Rough figures, taken from calculations and perturbed at random

crystal	space group	system	method	remark	result
monoclinic HfO2	-	Y_Hf–Va_O pair	approximate HSE	at or just beyond a band edge in HSE06	(2-/3-) defect level above the top of the valence band 6.24 eV
wurtzite BeO	No. 186	Li_Be–H_i pair	approximate HSE	-	(0/2-) defect level above the top of the valence band 6.61 eV
α-Al2O3	-	Ge_Al–Zn_Al pair	approximate HSE	-	(0/2-) defect level above the top of the valence band 5.68 eV
A-type La2O3	-	Ge_La–Si_La pair	approximate HSE	-	(2+/0) defect level above the top of the valence band 3.22 eV
wurtzite AlN	No. 186	Li_Al–H_i pair	approximate HSE	-	(-/3-) defect level above the top of the valence band 5.4 eV
cubic diamond (C)	-	Be_C–O_C pair	approximate HSE	-	(+/0) defect level above the top of the valence band 0.57 eV
zinc-blende InP	F-43m	Sn on In's site next to interstitial H	approximate HSE	-	(2+/0) defect level above the top of the valence band 0.56 eV
2H-MoS2	P63/mmc	N on S's site next to a vacancy of Mo	approximate HSE	the host may rearrange around N_S–v_Mo(-2); the host may rearrange around N_S–v_Mo(-3); N_S–v_Mo(-3) may not be converged; N_S–v_Mo can rearrange into a lower defect	(2-/3-) defect level above the top of the valence band 0.95 eV
quartz (SiO2)	No. 154	B_Si–N_O pair	approximate HSE	B_Si–N_O(+2) has rearranged away from the named sites; the host may rearrange around B_Si–N_O(+2)	(2+/+) defect level above the top of the valence band -0.17 eV
Si2N2O	Cmc21	vacancy of Si next to interstitial H	approximate HSE	the host may rearrange around v_Si–H_i(+1); the host may rearrange around v_Si–H_i(-1)	(+/-) defect level above the top of the valence band 2.13 eV
beta-Si3N4	-	C_Si–C_Si pair	approximate HSE	-	(0/2-) defect level above the top of the valence band 3.33 eV
monoclinic ordered Hf0.5Zr0.5O2	No. 7	H_i–H_i pair, an ordered alloy	approximate HSE	-	(2+/0) defect level above the top of the valence band 4 eV